Approximate values: calculated results with some random noise added.

This section concerns P in a void of the film (site 1, with 1 Ti, 3 Ge and 3 Si as neighbours) at a contact of amorphous Ti0.50(Si,Ge)0.50 on Si0.5Ge0.5, wide sample 3, whose segregation energy ΔE_seg vs. bulk in approximate r²SCAN (VASP, unrelaxed) is 1.9 eV.
Note that the approximate DFT (r2SCAN) segregation energy from bulk Ge for thallium replacing germanium or silicon at the interface of Si0.5Ge0.5 grown on (001)-oriented germanium (0.78×10¹⁴ per cm²) (remark: the alloy is an ordered stand-in) is about 0.04 eV.
System: the N_O–F_i pair in bixbyite In2O3 (Ia-3) (remark: N_O–F_i can rearrange into a lower defect; F_i can rearrange into a lower defect); functional: approximate hybrid DFT (HSE06); binding energy E_b (energy cost of separating the pair) for N_O (q = 0) + F_i (q = -1) ⇌ (N_O-F_i) (q = -1): -0.1 eV.
If approximate HSE06 + spin-orbit coupling is used for a Ge/Si0.25Ge0.71875Sn0.03125 heterostructure grown on Ge(001), the resulting E_v(first layer) - E_v(second layer) is about 0.1 eV.
In approximate hybrid DFT (HSE06), the binding energy E_b (energy cost of separating the pair) for n-type limit, E_F = E_c associated with Ca on Zr's site next to Ca on Zr's site in monoclinic ZrO2 (P21/c) is about -0.57 eV.
Approximate DFT (r2SCAN) | the O_N–Zn_Ga pair in GaN | lowest energy found relative to the nearest-neighbour configuration for defects 4.54 Å apart in charge state 0 | 0.62 eV
For the migration barrier in all three dimensions for In interstitial migration in rutile TiO2 (+3 charge state) (remark: In r2SCAN a form with the displaced host atom further from the guest, or the host further rearranged, lies up to 0.5 eV below the lowest compact form), the approximate hybrid DFT (HSE06) value is 1.0 eV.
For the binding energy E_b (energy cost of separating the pair) for neutral pair from neutral constituents for the C_Al–V_Al pair in corundum (Al2O3) (remark: v_Al can rearrange into a lower defect), the approximate hybrid DFT (HSE06) value is about 4.98 eV.
The table lists the approximate DFT (r2SCAN) unrelaxed work of separation for a film of Hf3Pb on HfO2 (remark: a learned potential made the glass) as about 2.02 J/m2.
Applied to the C_O–Y_Zr pair in monoclinic ZrO2, approximate hybrid DFT (HSE06) gives the metastable transition level ε(2-/-) measured down from the CBM as about 1.8 eV.
Note that the approximate DFT (r2SCAN) metastable transition level ε(0/+) measured from the VBM for the Ca_Zr–V_O pair in monoclinic ZrO2 is about -0.38 eV.
For a system consisting of the Mg_Hf–S_O pair in monoclinic HfO2, the approximate hybrid DFT (HSE06) transition level ε(2-/0) measured down from the CBM is 3.1 eV.
Question: For the Al_Ga–Al_Ga pair in ZnGaInO4 (P2/m, an ordered alloy), what is the lowest energy found relative to the nearest-neighbour configuration for defects 4.61 Å apart in charge state 0 in approximate DFT (r2SCAN)? Answer: 0.2 eV.
What does approximate DFT (r2SCAN) give for the transition level ε(3-/2-) measured from the VBM of the Al_Si–Hf_Si pair in β-Si3N4 (remark: some electrons of Al_Si–Hf_Si(-2) may be the host's own; some electrons of Al_Si–Hf_Si(-3) may be the host's own)? 4.83 eV.
With exchange and correlation described by approximate hybrid DFT (HSE06), the metastable transition level ε(-/0) measured down from the CBM for the C_Si–Hf_Si pair in alpha-quartz SiO2 (P3221) (remark: C_Si–Hf_Si can rearrange into a lower defect) is about 0.7 eV.
The table lists the approximate hybrid DFT (HSE06) E(interstitial in Si interior) − E(main interface site) for H_i at the Si0.5Ge0.5/Si(111) heterointerface (1.95×10¹⁴ per cm²) (remark: the alloy is an ordered stand-in) as 0.0 eV.
